Estimates, from a fitted model

ML-estimated formation energy [eV/atom]:
NiPO5K3, -2.17
Cs2Se, -1.32
LuZn₂ intermetallic, -0.42
copper ruthenium oxide (CuRuO₃), -0.99
YAg3, -0.23
FeBi₂ intermetallic, 0.13
Li₅GaCu₈GeSe₁₀, -0.62
potassium zirconium fluoride (K₄ZrF₈), -3.49
terbium dysprosium antimonide (Tb₃DySb₄), -1.27
manganese iodide (MnI₄) (space group I4̄3m), -0.41
HfAl₀.₈₆Zn₂.₁₄ intermetallic, -0.40
rhenium phosphide (Re₃P₇) (space group Im3̄m), -0.46
sodium cadmium selenide (Na₂CdSe₂), -1.02
LuHg₂ intermetallic, -0.46
tungsten chromium nitride (W₀.₉₄Cr₀.₀₆N₀.₉₈), -0.30
yttrium phosphide (Y₇P₃), -1.13
Zr₅Au₃ intermetallic, -0.47
yttrium scandium oxide (Y₃Sc₅O₁₂), -3.95
NbAl₁.₇₂Cu₀.₂₈ intermetallic, -0.42
lithium silver sulfide (LiAgS), -0.78
RbBOF₂ (space group P2₁/c), -2.97
MoN2Zn, -0.47
lithium strontium nitride (LiSrN), -0.60
Be3MoSe5, -0.78